Estimated by a model fitted to DFT

crystal  system  theory  remark  result
monoclinic HfO2  Mo_Hf-Re_Hf pair  ML-estimated HSE06  shallow levels aren't counted  0/-1 level below the conduction band minimum 1.27 eV
cubic BN  1NN complex of an extra H atom between lattice sites with Ag on the B sublattice  estimated HSE06  shallow levels aren't counted  energy of the 0/-1 transition below the conduction band bottom 4.17 eV
Si  complex formed by a Mn interstitial defect and a vanadium interstitial defect  estimated HSE06  shallow levels aren't counted  donor level (+/0) below Ec 0.35 eV
diamond  one Al atom in place of a host C atom immediately neighbouring substitutional Ag on the C site  ML-predicted HSE06  shallow levels aren't counted  +1/0 transition level relative to the CBM (downward) 4.32 eV
hafnon (HfSiO4)  single Na interstitial immediately neighbouring the P-on-Si substitution  ML-estimated HSE06  shallow levels aren't counted  +2/0 transition level relative to the CBM (downward) 2.28 eV